{"compound": "triclinic SrTbNiAsO7", "space_group": "P1", "system": "neutral vacant O site (Vac_O), O-rich conditions", "method": "ML-r²SCAN+U", "defect formation enthalpy ΔHf [eV]": 0.89}
{"compound": "tetragonal Ru2Ir3Zn", "space_group": "P4/mmm", "system": "neutral vacant Ru site (Vac_Ru), Ru-rich conditions", "method": "ML-r²SCAN", "defect formation enthalpy ΔHf [eV]": 1.75}
{"compound": "tetragonal GaLaAs2", "space_group": "P-4m2", "system": "neutral vacant As site (Vac_As), As-rich conditions", "method": "ML-r²SCAN", "defect formation enthalpy ΔHf [eV]": 1.41}
{"compound": "tetragonal VSiO(PO4)2", "space_group": "P4/ncc", "system": "neutral vacant O site (Va_O), O-rich conditions", "method": "ML-r²SCAN+U", "defect formation enthalpy ΔHf [eV]": 3.51}